Machine-learning estimates, not calculations

Q: What does ML-HSE06 give for a nearest-neighbor pair of a H interstitial and interstitial Be in zinc-blende BAs?
A: The binding energy with pair and constituents neutral is 0.7 eV.

Q: What does ML-predicted HSE06 give for interstitial O paired with Sn occupying one Al site at nearest-neighbour distance in α-Al2O3?
A: The binding energy in the neutral charge state is 2.04 eV.

Task: estimate the estimated HSE06 result for the nearest-neighbour configuration of the K_i defect and a single O atom replacing N in β-Si3N4 (P63/m).
Answer: binding energy with the Fermi level at the valence band's top -0.63 eV

Q: What does surrogate HSE06 give for a complex of an interstitial K atom and a vacancy on the C sublattice at nearest-neighbour separation in diamond?
A: The binding energy associated with v_C(-2) + K_i(+1) → v_C–K_i(-1) is 7.03 eV.

Q: What does surrogate HSE06 give for the Cu_Hf-N_i complex in HfO2 (Pca21) (remark: shallow levels aren't counted)?
A: The E_C − ε(+3/+2) is 5.42 eV.

Task: estimate the ML-predicted HSE06 result for B on the Al sublattice adjacent to one In atom in place of a host La atom in rhombohedral perovskite LaAlO3.
Answer: complex binding energy for total charge 0 0.17 eV

Q: What does ML-estimated HSE06 give for the C_Si-Pd_Si complex in diamond cubic Si (Fd-3m)?
A: The binding energy (positive if they attract) (between neutral defects) is 0.62 eV.

Task: estimate the surrogate HSE06 result for Sc in place of one W atom beside substitutional C on the S sublattice in tungstenite (WS2) (P63/mmc) (remark: shallow levels aren't counted).
Answer: E(-1/-2) − E_VBM 0.87 eV

Task: estimate the ML-estimated HSE06 result for Ti replacing a Zn atom paired with a Zn interstitial in wurtzite ZnO.
Answer: binding energy of the pair in charge state +3 -0.87 eV

Q: What does estimated HSE06 give for a C_i interstitial beside an iron atom occupying a beryllium site in wurtzite BeO (remark: shallow levels aren't counted)?
A: The thermodynamic charge transition level (-2/-4) from the valence band is 9.06 eV.

Q: What does surrogate HSE06 give for Cu occupying one Si site adjacent to the Li interstitial in α-quartz SiO2 (remark: shallow levels aren't counted)?
A: The ε(0/-1) above the valence band maximum is 2.24 eV.

Task: estimate the surrogate HSE06 result for the Cl_O-Fe_Zr complex in zircon-type ZrSiO4 (remark: shallow levels aren't counted).
Answer: ε(0/-1) above the valence band maximum 3.83 eV

Q: What does ML-predicted HSE06 give for Al on Sn's site next to Zr on Sn's site in rutile SnO2 (remark: shallow levels aren't counted)?
A: The thermodynamic charge transition level (0/-1) from the valence band is 0.89 eV.

Task: estimate the ML-r2SCAN result for Pd_int carrying total charge +4 in anatase TiO2.
Answer: migration energy 1.42 eV

Task: estimate the surrogate HSE06 result for B on Si's site next to Mg on Si's site in orthorhombic Si2N2O (remark: shallow levels aren't counted).
Answer: -1/-2 level relative to the VBM 2.19 eV

Q: What does estimated HSE06 give for a nearest-neighbor pair of a K interstitial and Hf replacing a Mo atom in 2H-MoS2 (P63/mmc)?
A: The binding energy at E_F = the valence band's top is 0.35 eV.